ML-r²SCAN+rVV10 with HSE06 band edges predicts that Fe(110) [Im-3m]/CaIn2P2(10-10) [P63/mmc] (remark: this method failed a lab check) has an n-type barrier height of 1.40 eV.

ML-r²SCAN+rVV10 with HSE06 band edges predicts that Ti2InN(0001) [P63/mmc]/InBr(010) [Cmcm] (remark: this method failed a lab check) has an n-type barrier height of 0.57 eV.

ML-r²SCAN+rVV10 with HSE06 band edges gives Mo(111) [Im-3m]/BiOCl(001) [P4/nmm] (remark: this method failed a lab check) an n-type barrier height of -0.42 eV.

ML-r²SCAN+rVV10 with HSE06 band edges gives FeAl3Si2(001) [Pbcn]/Rb2O(111) [Fm-3m] (remark: this method failed a lab check) an n-type barrier height of 1.80 eV.

ML-r²SCAN+rVV10 with HSE06 band edges predicts that TiSe2(0001) [P-3m1]/In2O3(110) [Ia-3] (remark: this method failed a lab check) has an n-type barrier height of 1.16 eV.

ML-r²SCAN+rVV10 with HSE06 band edges predicts that TiSi2(010) [Cmcm]/AlPO4(0001) [P3121] (remark: this method failed a lab check) has an n-type barrier height of 2.66 eV.

ML-r²SCAN+rVV10 with HSE06 band edges gives MoO2(100) [P42/mnm]/CuAlSe2(103) [I-42d] (remark: this method failed a lab check) an n-type barrier height of 1.70 eV.

ML-r²SCAN+rVV10 with HSE06 band edges gives NbAs(001) [I41md]/CdS(110) [F-43m] (remark: this method failed a lab check) an n-type barrier height of 0.15 eV.

ML-r²SCAN+rVV10 with HSE06 band edges predicts that Ag(111) [Fm-3m]/YNbO4(010) [C2/c], lattice match 2 (remark: this method failed a lab check) has an n-type barrier height of 0.73 eV.

ML-r²SCAN+rVV10 with HSE06 band edges predicts that P63/mmc Dy(0001) on P63/mmc WSe2(0001), fit 2 (remark: this method failed a lab check; 4f levels left out) has an n-type barrier height of 0.49 eV.

ML-r²SCAN+rVV10 with HSE06 band edges predicts that MoO2(101) [P42/mnm]/La2Sn2O7(100) [Fd-3m] (remark: this method failed a lab check) has an n-type barrier height of 0.66 eV.

ML-r²SCAN+rVV10 with HSE06 band edges predicts that CuSe2(010) [Pnnm]/BeSe(110) [F-43m] (remark: this method failed a lab check) has an n-type barrier height of 2.30 eV.

ML-r²SCAN+rVV10 with HSE06 band edges predicts that YSi(111) [Cmcm]/Sb2AsS2(20-1) [C2/m] (remark: this method failed a lab check) has an n-type barrier height of 0.25 eV.

ML-r²SCAN+rVV10 with HSE06 band edges gives Pm-3m NiAl(110) on C2/m MnPS3(001) (remark: this method failed a lab check) an n-type barrier height of 0.91 eV.

ML-r²SCAN+rVV10 with HSE06 band edges gives PdTe(10-10) [P63/mmc]/MgF2(100) [P42/mnm] (remark: this method failed a lab check) an n-type barrier height of 3.42 eV.

ML-r²SCAN+rVV10 with HSE06 band edges predicts that TaAs(103) [I41md]/CdSnP2(100) [I-42d] (remark: this method failed a lab check) has an n-type barrier height of 0.47 eV.

ML-r²SCAN+rVV10 with HSE06 band edges predicts that Ba2Nb5O9(001) [P4/mmm]/AlPO4(0001) [P3121] (remark: this method failed a lab check) has an n-type barrier height of 2.39 eV.

ML-r²SCAN+rVV10 with HSE06 band edges gives Tl(0001) [P63/mmc]/KErS2(10-14) [R-3m], lattice match 2 (remark: this method failed a lab check; 4f levels left out) an n-type barrier height of 0.93 eV.

ML-r²SCAN+rVV10 with HSE06 band edges gives Lu(0001) [P63/mmc]/TiNb3O6(10-11) [R-3] (remark: this method failed a lab check) an n-type barrier height of 0.44 eV.

ML-r²SCAN+rVV10 with HSE06 band edges gives R-3m PdCoO2(01-12) on Fm-3m PbS(100) (remark: this method failed a lab check) an n-type barrier height of -0.03 eV.

ML-r²SCAN+rVV10 with HSE06 band edges predicts that P63/mmc Ru(10-11) on P2/c ScTaO4(110), fit 3 (remark: this method failed a lab check) has an n-type barrier height of 2.07 eV.

ML-r²SCAN+rVV10 with HSE06 band edges predicts that Pnma Ni2Si(100) on Ia-3 In2O3(110) (remark: this method failed a lab check) has an n-type barrier height of -0.22 eV.

ML-r²SCAN+rVV10 with HSE06 band edges gives NbGa3(101) [I4/mmm]/ZrO2(110) [Fm-3m], lattice match 2 (remark: this method failed a lab check) an n-type barrier height of 1.11 eV.

ML-r²SCAN+rVV10 with HSE06 band edges gives Pm-3m TbHg(100) on Fd-3m La2Hf2O7(110) (remark: this method failed a lab check; 4f levels left out) an n-type barrier height of 1.26 eV.